Machine-learning estimates, not calculations

crystal; method; remark; W_sep [J/m^2]
tetragonal TaMoN (001) on rhombohedral LaCuO2 (01-12); ML-predicted r2SCAN+rVV10; this method failed a lab check: work of separation; 1.3
cubic BaSnO3 (100) on cubic Rb2Se (111); ML-predicted r2SCAN+rVV10; -; 0.6